Estimates from a network trained on simulations for materials that may not exist (not calculations).

ML-r2SCAN on a learned potential's paths run on cubic Mg3Si (space group Pm-3m), migration of the silicon vacancy, path: the easiest finished: migration barrier = 1.35 eV
ML-r2SCAN+rVV10 on a learned potential's paths run on BaLa3Te4 (space group P63/mmc), Ba migration by the vacancy mechanism, path: the easiest finished: migration barrier = 1.31 eV
ML-r2SCAN+U on a learned potential's paths run on triclinic FrNp3O9 (space group P-1), migration of the neptunium vacancy, ion charge: 2, path: the easiest finished: migration barrier = 2.64 eV
ML-HSE06 on a learned potential's paths run on monoclinic Sr2PtZrO6 (space group P2_1/c), migration of the oxygen vacancy, ion charge: -2, path: the easiest finished: migration barrier = 1.13 eV
ML-HSE06 on a learned potential's paths run on bixbyite dysprosium(III) oxide, migration of the dysprosium vacancy, ion charge: 3, path: the easiest finished: migration barrier = 2.52 eV
ML-r2SCAN on a learned potential's paths run on monoclinic YAl7N8 (space group Cm), migration of the aluminum vacancy, ion charge: 3, path: the easiest finished: migration barrier = 1.80 eV
ML-r2SCAN+rVV10 on a learned potential's paths run on rhombohedral Bi2Te2Se (space group R-3m), migration of the selenium vacancy, ion charge: -2, path: the easiest finished: migration barrier = 1.57 eV
ML-r2SCAN on a learned potential's paths run on triclinic SrMg8Cd7O16 (space group P-1), strontium hopping between interstitial positions, ion charge: 2, path: the easiest finished: migration barrier = 0.90 eV
ML-r2SCAN on a learned potential's paths run on rhombohedral SrAg4As2 (space group R-3m), migration of the strontium vacancy, path: the easiest finished: migration barrier = 1.62 eV
ML-r2SCAN on a learned potential's paths run on magnesia, oxygen hopping between interstitial positions, path: the easiest finished: migration barrier = 0.86 eV
ML-r2SCAN on a learned potential's paths run on cubic Sr3In3Ga26N31 (space group Fm-3m), nitrogen hopping between interstitial positions, ion charge: 2, path: the easiest finished: migration barrier = 1.69 eV
ML-HSE06 on a learned potential's paths run on orthorhombic GeSi3O8 (space group Immm), migration of the silicon vacancy, ion charge: 2, path: the easiest finished: migration barrier = 2.90 eV
ML-HSE06 on a learned potential's paths run on Cu2P2O7 (space group Fdd2), Cu migration by the vacancy mechanism, charge: 2, path: the easiest finished: migration barrier = 1.23 eV
ML-r2SCAN on a learned potential's paths run on cubic Sr3GeO (space group Pm-3m), migration of the strontium vacancy, ion charge: 2, path: the easiest finished: migration barrier = 0.58 eV
ML-HSE06 on a learned potential's paths run on orthorhombic potassium fluoborate (space group Pnma), migration of the potassium vacancy, ion charge: 1, path: the easiest finished: migration barrier = 0.65 eV
ML-r2SCAN on a learned potential's paths run on trigonal YMnAsO6 (space group P312), migration of the yttrium vacancy, ion charge: 3, path: the easiest finished: migration barrier = 3.38 eV
ML-r2SCAN on a learned potential's paths run on orthorhombic strontium metasilicate (space group Cmm2), migration of the strontium vacancy, ion charge: 2, path: the easiest finished: migration barrier = 1.54 eV
ML-r2SCAN+rVV10 on a learned potential's paths run on YCuSe2 (space group P21/c), Se migration by the interstitial mechanism, path: the easiest finished: migration barrier = 0.40 eV
ML-r2SCAN on a learned potential's paths run on orthorhombic CaPdAl (space group Pnma), migration of the aluminum vacancy, path: the easiest finished: migration barrier = 1.32 eV
ML-r2SCAN on a learned potential's paths run on rhombohedral HgMg2O3 (space group R-3m), magnesium hopping between interstitial positions, ion charge: 2, path: the easiest finished: migration barrier = 0.95 eV
ML-r2SCAN on a learned potential's paths run on orthorhombic Ti4PdCu (space group Cmmm), titanium hopping between interstitial positions, path: the easiest finished: migration barrier = 0.27 eV
ML-r2SCAN+rVV10 on a learned potential's paths run on trigonal thorium(IV) sulfide (space group P-3m1), migration of the sulfur vacancy, ion charge: -2, path: the easiest finished: migration barrier = 1.33 eV
ML-HSE06 on a learned potential's paths run on trigonal Na14Be2O9 (space group P-3), migration of the sodium vacancy, ion charge: 1, path: the easiest finished: migration barrier = 0.45 eV
ML-HSE06 on a learned potential's paths run on orthorhombic Zr2N2Te (space group Immm), migration of the zirconium vacancy, ion charge: 3, path: the easiest finished: migration barrier = 2.21 eV
ML-HSE06 on a learned potential's paths run on AuCuS (space group Pnma), Au migration by the interstitial mechanism, charge: 1, path: the easiest finished: migration barrier = 0.28 eV
ML-r2SCAN on a learned potential's paths run on TiSn (space group Pnma), Sn migration by the vacancy mechanism, path: the easiest finished: migration barrier = 0.49 eV
ML-HSE06 on a learned potential's paths run on monoclinic BaW2O6(SeO3) (space group P2_1/c), migration of the oxygen vacancy, ion charge: -2, path: the easiest finished: migration barrier = 0.79 eV
ML-r2SCAN on a learned potential's paths run on Ac5Si3 (space group I4/mcm), Ac migration by the vacancy mechanism, path: the easiest finished: migration barrier = 0.58 eV
ML-r2SCAN+rVV10 on a learned potential's paths run on tetragonal Cu3NiSe4 (space group I4/mmm), copper hopping between interstitial positions, path: the easiest finished: migration barrier = 0.21 eV
ML-HSE06 on a learned potential's paths run on rhombohedral Cs8TaV7O24 (space group R3), cesium hopping between interstitial positions, ion charge: 1, path: the easiest finished: migration barrier = 0.38 eV
ML-r2SCAN on a learned potential's paths run on monoclinic Cs2Ru(MgO)I5·2H2O (space group P2_1/c), migration of the cesium vacancy, ion charge: 1, path: the easiest finished: migration barrier = 0.52 eV
ML-r2SCAN on a learned potential's paths run on Ba2Ag2TeSF2 (space group P4mm), Ag migration by the vacancy mechanism, charge: 1, path: the easiest finished: migration barrier = 0.11 eV